Rough figures, taken from calculations and perturbed at random.

Note on C substituting for As or P at the In₀.₅Al₀.₅As/InP(001) interface (areal density 1.43 × 10¹⁴ cm⁻²): segregation energy (from the interior of In0.5Al0.5As) with approximate DFT (r2SCAN) is 0.21 eV.
Based on approximate hybrid DFT (HSE06), the segregation energy (from the interior of In0.25Ga0.75N) for substitutional P on the N site at the In₀.₂₅Ga₀.₇₅N/GaN(0001) interface (areal density 2.85 × 10¹⁴ cm⁻²) is estimated at -0.06 eV.
For Mg substituting for Al or Ga at the Al₀.₅Ga₀.₅As/GaAs(001) interface (areal density 1.56 × 10¹⁴ cm⁻²), the approximate hybrid DFT (HSE06) segregation energy (from the interior of Al0.5Ga0.5As) is -0.04 eV.
Turning to interstitial Br at the Si₀.₇₅Ge₀.₂₅/Si(110) interface (areal density 1.19 × 10¹⁴ cm⁻²) (remark: another sort of site lies lower; the alloy is an ordered stand-in), the approximate DFT (r2SCAN) segregation energy (from the interior of Si0.75Ge0.25) amounts to 0.02 eV.
Using approximate DFT (r2SCAN), we find that the segregation energy (from the interior of Si) for the Si-on-Si₀.₇₅Ge₀.₂₅(001) heterojunction with B incorporated on an interfacial Ge or Si lattice site (areal density 1.66 × 10¹⁴ cm⁻²) (remark: the alloy is an ordered stand-in) is -0.18 eV.
What does approximate DFT (r2SCAN) give for the segregation energy (from the interior of InP) of Mn substituting for Ga or In at the In₀.₅Ga₀.₅As/InP(001) interface (areal density 1.43 × 10¹⁴ cm⁻²)? -0.08 eV.
Evaluating the segregation energy (from the interior of Si) for the Si₀.₅Ge₀.₅/Si(111) heterojunction with In on an interfacial Ge or Si site (areal density 0.65 × 10¹⁴ cm⁻²) (remark: the alloy is an ordered stand-in) with approximate DFT (r2SCAN) gives -0.17 eV.
In the approximate DFT (r2SCAN) description of Pb in place of Ge or Si at the interface of Si0.75Ge0.25 on Si(110) (1.19×10¹⁴ per cm²) (remark: the alloy is an ordered stand-in), the segregation energy (from the interior of Si) is 0.04 eV.
The entry for magnesium occupying the germanium site at the interface of GaAs grown on (110)-oriented germanium (areal density 1.46 × 10¹⁴ cm⁻²) records the approximate DFT (r2SCAN) segregation energy (from the interior of Ge) as -0.4 eV.
Evaluating the segregation energy (from the interior of Si0.5Ge0.5) for the Si₀.₅Ge₀.₅/Ge(001) heterojunction with an interfacial Ge or Si atom replaced by Sb (areal density 1.55 × 10¹⁴ cm⁻²) (remark: the alloy is an ordered stand-in) with approximate hybrid DFT (HSE06) gives 0.1 eV.
For the segregation energy (from the interior of Si) of C in place of Ge or Si at the interface of Ge on Si(110) (0.8×10¹⁴ per cm²), approximate DFT (r2SCAN) yields -0.06 eV.
Turning to substitutional S on Ge or Si sites at the Ge/Si(001) interface (areal density 1.69 × 10¹⁴ cm⁻²), the approximate hybrid DFT (HSE06) segregation energy (from the interior of Si) amounts to about 0.0 eV.
Result for substitutional Bi on the As site at the In₀.₂₅Ga₀.₇₅As/GaAs(001) interface (areal density 0.78 × 10¹⁴ cm⁻²), approximate DFT (r2SCAN) level, segregation energy (from the interior of In0.25Ga0.75As): -0.06 eV.
The entry for N in place of As or P at the interface of In0.5Ga0.5As on InP(001) (1.43×10¹⁴ per cm²) records the approximate DFT (r2SCAN) segregation energy (from the interior of InP) as about 0.0 eV.
